Estimated by a model fitted to DFT

Q: What does ML-HSE06 give for the N_i defect paired with Ag at a site normally held by Ga at nearest-neighbour distance in wurtzite GaN (space group P63mc) (remark: shallow levels aren't counted)?
A: The transition level above valence band (+1/0) is 1.18 eV.

Q: What does estimated HSE06 give for a nearest-neighbor pair of a Mn_Zr substitution and Ca on the Zr site in m-ZrO2 (remark: shallow levels aren't counted)?
A: The +1/0 thermodynamic level (from VBM) is 0.92 eV.

Task: estimate the surrogate HSE06 result for W substituting for Hf as a nearest neighbour of Si occupying one O site in polar orthorhombic HfO2 (remark: shallow levels aren't counted).
Answer: ε(+2/0) above the valence band maximum 2.81 eV

Q: What does ML-HSE06 give for a single I atom replacing O adjacent to B substituting for Si in α-quartz SiO2 (remark: shallow levels aren't counted)?
A: The transition level above valence band (+2/+1) is 0.7 eV.

Q: What does ML-HSE06 give for Zr in place of one B atom paired with a missing N atom in BN (space group F-43m) (remark: shallow levels aren't counted)?
A: The location of ε(-1/-2) above the valence band edge is 5.23 eV.

Task: estimate the surrogate HSE06 result for the first-neighbour pair formed by Li at a site normally held by Zr and one Lu atom in place of a host Hf atom in HfZrO4 (space group Pc) (an ordered alloy) (remark: shallow levels aren't counted).
Answer: location of ε(+1/0) above the valence band edge 0.56 eV

Task: estimate the ML-predicted HSE06 result for a V_Y vacancy next to a Mn atom at an interstitial site in cubic Y2O3 (space group Ia-3) (remark: shallow levels aren't counted).
Answer: transition level above valence band (-2/-3) 5.13 eV

Q: What does ML-estimated HSE06 give for Ge on Si's site next to interstitial O in 3C-SiC (remark: shallow levels aren't counted)?
A: The transition level above valence band (+1/0) is 0.3 eV.

Task: estimate the surrogate HSE06 result for the Sn_C-Na_i pair in C (space group Fd-3m) (remark: shallow levels aren't counted).
Answer: location of ε(+1/-1) above the valence band edge 5.09 eV

Task: estimate the ML-HSE06 result for Ga on Al's site next to interstitial N in theta-Al2O3 (remark: shallow levels aren't counted).
Answer: transition level for +2/+1 relative to the VBM 0.86 eV

Task: estimate the ML-HSE06 result for a Ni_i interstitial beside Cl at an O site in rutile TiO2 (remark: shallow levels aren't counted).
Answer: energy of the +3/+2 transition above the valence band top 1.79 eV

Task: estimate the ML-predicted HSE06 result for Zr on B's site next to interstitial Cu in cubic BAs (remark: shallow levels aren't counted).
Answer: +2/0 ionization level above the VBM 1.14 eV